Machine-learning estimates, not calculations

Pm-3m NiAl(110) on Pm-3m Po(100) / surrogate r²SCAN+rVV10 / interface separation energy 1.1 J m⁻²
hexagonal WN (10-10) deposited on L12 VIr3 (100) / surrogate r²SCAN+rVV10 / interface separation energy 3.5 J m⁻²
orthorhombic NiSi (001) deposited on cubic GaAs (110) / surrogate r²SCAN+rVV10 (remark: this method failed a lab check: work of separation) / interface separation energy 1.5 J m⁻²
MoSi2-type TaNi2 (001) deposited on cubic PbS (100) / surrogate r²SCAN+rVV10 (remark: this method failed a lab check: work of separation) / interface separation energy 2.2 J m⁻²
tetragonal CoSn2 (101) deposited on tetragonal Ti4O5 (101) / surrogate r²SCAN+rVV10 / interface separation energy 2.6 J m⁻²
tetragonal BaNb4O6 (100) deposited on cubic PtAl (110) / surrogate r²SCAN+rVV10 / interface separation energy 2.6 J m⁻²
cubic Co2MnSi (111) deposited on monoclinic ZnSiO3 (100) / surrogate r²SCAN+rVV10 (remark: this method failed a lab check: work of separation) / interface separation energy 1.8 J m⁻²
orthorhombic Bi2TeO6 (010) deposited on cubic C (110) / surrogate r²SCAN+rVV10 / interface separation energy 2.5 J m⁻²
Pnma SnSe(100) on P-62m SrP(10-10) / surrogate r²SCAN+rVV10 / interface separation energy 0.9 J m⁻²
orthorhombic Pb2OClF (010) deposited on tetragonal BiOBr (001) / surrogate r²SCAN+rVV10 / interface separation energy 0.3 J m⁻²
fcc Co (110) deposited on orthorhombic HfSi2 (001) / surrogate r²SCAN+rVV10 / interface separation energy 4.3 J m⁻²
Al (111) on a MoO2 (100) substrate / surrogate r²SCAN+rVV10 (remark: this method has passed no lab check, and failed one on pairs that react) / work of interfacial separation per unit area 2 J m⁻²
FeB-type ZrGe (010) deposited on tetragonal BaMoO4 (101) / surrogate r²SCAN+rVV10 (remark: this method failed a lab check: work of separation) / interface separation energy 1.1 J m⁻²
triclinic HfZrO4 (001) [baddeleyite (001)] deposited on tetragonal Na2HgO2 (001) / surrogate r²SCAN+rVV10 / interface separation energy 0.7 J m⁻²
hexagonal Ru (10-11) deposited on C40 NbGe2 (10-10) / surrogate r²SCAN+rVV10 / interface separation energy 4.5 J m⁻²
cubic HfN (100) deposited on orthorhombic Ca3SiO (001) / surrogate r²SCAN+rVV10 (remark: this method failed a lab check: work of separation) / interface separation energy 0.8 J m⁻²
cubic YPt3 (110) deposited on hexagonal Cd (10-10) / surrogate r²SCAN+rVV10 / interface separation energy 3.4 J m⁻²
hexagonal C (0001) deposited on trigonal SiO2 (10-10) / surrogate r²SCAN+rVV10 (remark: this method failed a lab check: work of separation) / interface separation energy 0.4 J m⁻²
hexagonal LaSeF (10-10) deposited on hexagonal BeO (10-10) / surrogate r²SCAN+rVV10 / interface separation energy 1.1 J m⁻²
I4/mmm TaNi2(110) on Pm-3m YMg(110) / surrogate r²SCAN+rVV10 / interface separation energy 3.1 J m⁻²
Sc (0001) on a Mo2N (100) substrate / surrogate r²SCAN+rVV10 (remark: this method has passed no lab check, and failed one on pairs that react) / work of interfacial separation per unit area 3.9 J m⁻²
Pnma CoB(110) on Cmcm ZrSi2(021) / surrogate r²SCAN+rVV10 / interface separation energy 3.5 J m⁻²
rhombohedral NaScO2 (0001) deposited on monoclinic Nb2O5 (100) / surrogate r²SCAN+rVV10 / interface separation energy 0.7 J m⁻²
Al3Sc (111) on a BaO-terminated BaTiO3 (001) substrate / surrogate r²SCAN+rVV10 (remark: this method failed a lab check: a work of adhesion's change between two substrates) / work of interfacial separation per unit area 0.7 J m⁻²